ML estimates (not first-principles results)

formula & symmetry & case & functional & energy to exchange two nearby atoms [eV] \\
\hline
SnZnNi2 & Fm-3m, No. 225 & Sn–Zn exchange defect, charge: 0 & ML-r2SCAN meta-GGA & 0.31 \\
InW31 & Fm-3m, No. 225 & In–W exchange defect, charge: 0 & ML-r2SCAN meta-GGA & 2.00 \\
Mo2ZnSi4 & I4_1/a, No. 88 & Zn–Mo exchange defect, charge: 0 & ML-r2SCAN+U & 2.78 \\
CaFe3Zr4O12 & Im-3 & Fe and Zr on each other's sites, charge: 0 & ML-r2SCAN+U & 1.12 \\
Pd12Mg3P & P4/mmm, No. 123 & Mg–P exchange defect, charge: 0 & ML-r2SCAN meta-GGA & 0.00 \\
Sc2TeS2 & Immm & S and Te on each other's sites, charge: 0 & ML-r2SCAN meta-GGA & 0.24 \\
Mn5Ge3B & P6_3/mcm, No. 193 & Ge–B exchange defect, charge: 0 & ML-r2SCAN meta-GGA & 1.81 \\
AlAs3O9 & C2/c & Al and As on each other's sites, charge: 0 & ML-r2SCAN meta-GGA & 2.06 \\
ZnAuNbTi & Pmmm, No. 47 & Nb–Au exchange defect, charge: 0 & ML-r2SCAN meta-GGA & 0.77 \\
orthorhombic antiperovskite Ca3GeO & Pnma, No. 62 & Ge–Ca exchange defect, charge: 0 & ML-r2SCAN+rVV10 & 7.20 \\
YMn2Al11Fe2Au3 & Cmc21 & Fe and Mn on each other's sites, charge: 0 & ML-r2SCAN meta-GGA & 0.03 \\
InHf2N & P6_3/mmc, No. 194 & In–Hf exchange defect, charge: 0 & ML-r2SCAN meta-GGA & 3.83 \\
Bi2Y & Cmcm, No. 63 & Bi–Y exchange defect, charge: 0 & ML-r2SCAN meta-GGA & 2.65 \\
IrGa2 & Cmcm & Ga and Ir on each other's sites, charge: 0 & ML-r2SCAN meta-GGA & 2.01 \\
Cu2PdSi & I-4m2 & Pd and Si on each other's sites, charge: 0 & ML-r2SCAN meta-GGA & 0.66 \\
ScPdLaS3 & P2_1/m, No. 11 & La–Pd exchange defect, charge: 0 & ML-r2SCAN meta-GGA & 4.12 \\
Ta4SiC2 & P-4m2, No. 115 & Si–C exchange defect, charge: 0 & ML-r2SCAN meta-GGA & 2.86 \\
Si3Sb4S12 & I-43d, No. 220 & Si–Sb exchange defect, charge: 0 & ML-r2SCAN meta-GGA & 2.61 \\
ZnS & R3m, No. 160 & S–Zn exchange defect, charge: 0 & ML-r2SCAN meta-GGA & 7.41 \\
Rh2Si5 & Pmma, No. 51 & Si–Rh exchange defect, charge: 0 & ML-r2SCAN meta-GGA & 2.06 \\
Ru4Zn3SmO12 & Im-3, No. 204 & Zn–Ru exchange defect, charge: 0 & ML-r2SCAN meta-GGA & 0.99 \\
Bi4Ge5RuO18 & P1, No. 1 & Ru–Ge exchange defect, charge: 0 & ML-r2SCAN meta-GGA & 1.25 \\
CaAg2 & I41/amd & Ag and Ca on each other's sites, charge: 0 & ML-r2SCAN meta-GGA & 1.62 \\
ilmenite-type TiCoO3 & - & Ti–Co exchange defect, charge: 0 & ML-r2SCAN meta-GGA & 1.22 \\
Zn6CuPd3 & P2_1/m, No. 11 & Zn–Pd exchange defect, charge: 0 & ML-r2SCAN meta-GGA & 0.17 \\
Ag5Cu5ZnBa & P6/mmm, No. 191 & Cu–Ba exchange defect, charge: 0 & ML-r2SCAN meta-GGA & 2.82 \\
IrMg4 & P3121 & Ir and Mg on each other's sites, charge: 0 & ML-r2SCAN meta-GGA & 2.00 \\
Gd2O6S & C2/c, No. 15 & O–S exchange defect, charge: 0 & ML-r2SCAN meta-GGA & 11.84 \\
MnMg3Te4 & P-4m2, No. 115 & Mg–Mn exchange defect, charge: 0 & ML-r2SCAN+rVV10 & 0.02 \\
ScAg2SbO5 & I4/mmm, No. 139 & Sb–O exchange defect, charge: 0 & ML-r2SCAN+rVV10 & 8.22 \\
Ni5MgP2 & Immm, No. 71 & Mg–P exchange defect, charge: 0 & ML-r2SCAN meta-GGA & 1.90 \\
Cr4Mn2Ge5 & Ibam, No. 72 & Cr–Mn exchange defect, charge: 0 & ML-r2SCAN meta-GGA & 0.33 \\